Sn2Pd2Sr [I4/mmm, #139]
functional: ML-r2SCAN meta-GGA
average linear thermal expansivity at T = 300 K: 15.4 ×10⁻⁶ K⁻¹

C7H7CuINO [P212121, #19]
functional: ML-r2SCAN+rVV10
CBM effective mass: 5.2 m₀

ZnLi2GeS4 [Pmn21, #31]
functional: ML-r2SCAN meta-GGA
electronic contribution to the dielectric constant: 4.59

TiNb2Ir9 [P4/mmm], neutral Nb vacancy, Nb-rich
functional: ML-r2SCAN meta-GGA
formation energy E_f: 5.02 eV